## Sc(0001)–Ta2Si(112) interface
ML-r2SCAN+rVV10 results
remark: this method failed a lab check
work of separation: 3.62 J/m²

## Cu(001)–VN(001) interface
ML-r2SCAN+rVV10 results
remark: this method failed a lab check
work of separation: 1.88 J/m²

## Sr(111)–B-terminated MgB2(0001) interface
ML-r2SCAN+rVV10 results
remark: this method failed a lab check
work of separation: 3.30 J/m²

## Cr(110)–MgO(001) interface
ML-r2SCAN+rVV10 results
remark: this method failed a lab check
work of separation: 0.92 J/m²

## W(110) on SrMoO4(001) (scheelite structure)
ML-r2SCAN+rVV10 results
remark: this method failed a lab check
work of separation: 1.58 J/m²

## Cu(001)–LiYF4(112) interface
ML-r2SCAN+rVV10 results
remark: this method failed a lab check
work of separation: 0.48 J/m²

## Co(0001)–YTaO4(010) interface
ML-r2SCAN+rVV10 results
remark: this method failed a lab check
work of separation: 0.84 J/m²

## Na(110) on Nb2C(01−12) (anti-CdI2 structure)
ML-r2SCAN+rVV10 results
remark: this method failed a lab check
work of separation: 1.26 J/m²

## Tl(0001)–ReB2(10−10) interface
ML-r2SCAN+rVV10 results
remark: this method failed a lab check
work of separation: 1.90 J/m²

## NiAl(110)–K-terminated KMgF3(001) interface
ML-r2SCAN+rVV10 results
remark: this method failed a lab check
work of separation: 0.35 J/m²

## Nb(110)–TaB(101) interface
ML-r2SCAN+rVV10 results
remark: this method failed a lab check
work of separation: 4.62 J/m²

## Sn(100)–BaO(001) interface
ML-r2SCAN+rVV10 results
remark: this method failed a lab check
work of separation: 0.72 J/m²

## Fe(110)–VC(001) interface
ML-r2SCAN+rVV10 results
remark: this method failed a lab check
work of separation: 3.55 J/m²

## Rh(111) on Re-ended ReB2(0001) (rhenium diboride structure)
ML-r2SCAN+rVV10 results
remark: this method failed a lab check
work of separation: 5.67 J/m²

## Co(0001) on V2C(111) (ζ-Fe2N structure)
ML-r2SCAN+rVV10 results
remark: this method failed a lab check
work of separation: 3.85 J/m²

## CuPd(110)–Ta-terminated Ta2N(0001) interface
ML-r2SCAN+rVV10 results
remark: this method failed a lab check
work of separation: 5.02 J/m²

## Pb(001) on MoO2(010) (tugarinovite structure)
ML-r2SCAN+rVV10 results
remark: this method failed a lab check
work of separation: 0.52 J/m²

## Cu(111) on Pd-ended PdCoO2(0001) (delafossite structure)
ML-r2SCAN+rVV10 results
remark: this method failed a lab check
work of separation: 4.15 J/m²

## Hf(0001)–AlF3(10−10) interface
ML-r2SCAN+rVV10 results
remark: this method failed a lab check
work of separation: 1.24 J/m²

## Pb(111) on AlF3(01−12) (rhombohedral trifluoride structure)
ML-r2SCAN+rVV10 results
remark: this method failed a lab check
work of separation: 0.24 J/m²

## Ru(0001)–NaTaO3(120) interface
ML-r2SCAN+rVV10 results
remark: this method failed a lab check
work of separation: 1.16 J/m²

## CuAu(101)–Y-terminated YB2(11−21) interface
ML-r2SCAN+rVV10 results
remark: this method failed a lab check
work of separation: 2.51 J/m²

## Pt3Sn(111)–Ti-terminated Ti2AlC(0001) interface
ML-r2SCAN+rVV10 results
remark: this method failed a lab check
work of separation: 5.15 J/m²

## Ag(001)–YTaO4(010) interface
ML-r2SCAN+rVV10 results
remark: this method failed a lab check
work of separation: 0.55 J/m²

## Cr(110) on Li2CO3(001) (zabuyelite structure)
ML-r2SCAN+rVV10 results
remark: this method failed a lab check
work of separation: 0.50 J/m²

## NiAl(110) on Sc-ended ScB2(11−21) (aluminium diboride structure)
ML-r2SCAN+rVV10 results
remark: this method failed a lab check
work of separation: 2.18 J/m²

## Cu3Au(111)–VN(001) interface
ML-r2SCAN+rVV10 results
remark: this method failed a lab check
work of separation: 1.69 J/m²

## TiN(001)–baddeleyite-type HfO2(−111) interface
ML-r2SCAN+rVV10 results
remark: this method failed a lab check
work of separation: 1.26 J/m²

## Al(111)–Si-terminated Mo3Si(110) interface
ML-r2SCAN+rVV10 results
remark: this method failed a lab check
work of separation: 2.80 J/m²

## CuZn(110)–MgF2(110) interface
ML-r2SCAN+rVV10 results
remark: this method failed a lab check
work of separation: 0.48 J/m²

## RuAl(110)–InTaO4(−111) interface
ML-r2SCAN+rVV10 results
remark: this method failed a lab check
work of separation: 1.62 J/m²

## Tl(0001)–MgSiN2(100) interface
ML-r2SCAN+rVV10 results
remark: this method failed a lab check
work of separation: 0.96 J/m²